ML estimates for real and hypothetical materials (not calculations).

Sr<sub>4</sub>P<sub>6</sub>O<sub>19</sub> in P-1, No. 2, arsenic on the oxygen site
functional: ML-r²SCAN with HSE06 band edges
remark: further charges may be stable
E(1+/0) - E<sub>VBM</sub>: 2.70 eV

Ti<sub>6</sub>Zr<sub>7</sub>O<sub>26</sub> in P3, No. 143
functional: ML-TASK
predicted band-gap energy: 3.63 eV

AgMg2InSe4 in I-42m, Al on Mg's site
functional: ML-HSE06 hybrid DFT
remark: further charges may be stable
E(1+/0) - E<sub>VBM</sub>: 2.18 eV

BiMg<sub>2</sub>InN<sub>4</sub> in Pmn2<sub>1</sub>, No. 31
functional: ML-r2SCAN meta-GGA
remark: without LO-TO splitting
highest optical phonon frequency at Γ: 673 cm⁻¹

Tl<sub>2</sub>VTe<sub>3</sub>O<sub>12</sub>(0001) surface in R-3m, No. 166, from the bulk band edges
functional: ML-r2SCAN meta-GGA
ionization potential (IP): 5.20 eV

Pr<sub>3</sub>Hf<sub>2</sub>Sn<sub>3</sub>As<sub>2</sub>F<sub>19</sub> in Fdd2, No. 43
functional: ML-HSE06 hybrid DFT
remark: 4f levels left out
predicted band-gap energy: 2.55 eV

interface between LaGe and AlGaAs<sub>2</sub>(001)
functional: ML-r²SCAN with HSE06 band edges
remark: this method failed a lab check
electron barrier height: 0.57 eV

Ca<sub>5</sub>SeS<sub>4</sub> in C2/m, No. 12, iridium on the sulfur site
functional: ML-HSE06 hybrid DFT
remark: further charges may be stable
E(0/1−) - E<sub>VBM</sub>: 1.86 eV